ML-r²SCAN predicts that As2 Ba1 Co8 Ge3 Ti3 in P4/mmm has an absolute DOS spin polarization at E$_{F}$ of 4.2 %.
ML-revTPSS predicts that Ge3 Nb4 V1 in I4/mcm has an absolute DOS spin polarization at E$_{F}$ of 1.1 %.
ML-r2SCAN+rVV10 gives Na2CuAuTe2 in P-6m2 an absolute DOS spin polarization at E$_{F}$ of 7.2 %.
ML-r²SCAN predicts that HfMnB2 in Amm2 has an absolute DOS spin polarization at E$_{F}$ of 0.5 %.
ML-GGA-PBEsol gives C8 Cu15 V1 in P3m1 an absolute DOS spin polarization at E$_{F}$ of 5.0 %.
ML-r²SCAN gives ZnNi5 in F-43m an absolute DOS spin polarization at E$_{F}$ of 68.2 %.
ML-r²SCAN gives Ca2 O2 Ru3 Zr4 in P$\bar{3}$m1 an absolute DOS spin polarization at E$_{F}$ of 4.1 %.
ML-r²SCAN predicts that ZrVSb in I4/mmm has an absolute DOS spin polarization at E$_{F}$ of 0.0 %.
ML-r²SCAN predicts that ordered BaMgMnAl$_{1.5}$Ga$_{1.5}$ in R3m has an absolute DOS spin polarization at E$_{F}$ of 0.6 %.
ML-r2SCAN+rVV10 predicts that Sb4 V2 Zn3 in Pmmn has an absolute DOS spin polarization at E$_{F}$ of 0.3 %.
ML-r²SCAN gives Fe3Nb12Zn in P4/mmm an absolute DOS spin polarization at E$_{F}$ of 0.6 %.
ML-r²SCAN predicts that Ge12 In3 Ni6 Ti6 V1 in R$\bar{3}$ has an absolute DOS spin polarization at E$_{F}$ of 0.7 %.
ML-GGA-PBEsol predicts that Fe1 In1 Mn4 in C2/m has an absolute DOS spin polarization at E$_{F}$ of 0.0 %.
ML-r²SCAN predicts that Ir2 Lu1 O6 in P321 has an absolute DOS spin polarization at E$_{F}$ of 4.3 %.
ML-r²SCAN predicts that Cr4 Cu6 O37 Pb4 Sn8 in Pmma has an absolute DOS spin polarization at E$_{F}$ of 61.1 %.
ML-r²SCAN predicts that Ga1 Os6 Sc4 Si1 in P$\bar{3}$m1 has an absolute DOS spin polarization at E$_{F}$ of 4.6 %.